Neither calculated nor measured, every value below is a machine-learned model's estimate of what the named method would find. Some random noise has been added.

If you need the interfacial segregation energy (energy at the preferred interface site, taking the semiconductor interior as zero) for substitutional Mg on the Si site at the interface that SiGe(001) forms with Mo (remark: an idealized interface), ML-predicted r2SCAN gives -1.9 eV.
Evaluating the pair binding energy (neutral charge states, negative if unbound) for interstitial Nb next to one Ta atom in an interstitial position in zinc-blende CdTe with ML-predicted HSE06 gives about 2.9 eV.
Estimated binding energy (drop in energy from two distant neutral defects to one neutral pair) for the 1NN complex of substitutional Ba on the Ge site with a single Au interstitial in SiGe, ordered as zinc blende (the real alloy is random) (ML-predicted HSE06): 2.1 eV.
ML-predicted r2SCAN+rVV10 | Ru(0001) on B-ended VB2(0001) (aluminium diboride structure) with C at 5.6 atoms per nm² between them (remark: this method has passed no lab check, and failed one on pairs that react) | relaxed work of adhesion | 3.8 J/m2
ML-predicted HSE06 | the nearest-neighbour pair of P occupying one O site and the F-on-O substitution in rutile GeO2 | binding energy (energy released when two neutral defects form a neutral pair) | 2.1 eV
For a vacancy left by a missing O atom with the Pd-on-Sr substitution as its nearest neighbour in tetragonal SrTiO3, the binding energy (energy released when two neutral defects form a neutral pair) at the ML-predicted HSE06 level of theory is 1.3 eV.
The ML-predicted r2SCAN functional places the best-site segregation energy (interface minus semiconductor interior) for a substitutional C atom at the interface of TiNi2Ga (relaxed from COD 1522461) on Si(111) (remark: an idealized interface) at about 0.80 eV.
The predicted energy of segregation (dopant at the optimal interface site minus dopant in the semiconductor) for the N_Si substitutional defect at an interface site in the ZrMo2/Si(001) stack (remark: an idealized interface), using ML-predicted r2SCAN, is -2.9 eV.
ML-predicted r2SCAN interfacial segregation energy for substitutional B on the Si site where LaSn3 meets Si(001) (remark: an idealized interface): about -0.8 eV.
The binding energy (neutral pair relative to its separate neutral parts, positive if bound) for Bi at a site normally held by O and B occupying one Ce site side by side in fluorite CeO2, according to ML-predicted HSE06, is about 4.34 eV.
The trap binding energy (last interstitial only, all species neutral, positive if trapped) for Li at an interstitial site held at a cluster of two Zn substituted next to a vacancy in Si, according to ML-predicted HSE06, is 1.56 eV.
Property: defect-defect binding energy; system: As substituting for O in the first coordination shell of an extra Pd atom between lattice sites in orthorhombic Si2N2O (remark: all defects neutral); ML-predicted HSE06 value: 4.10 eV.
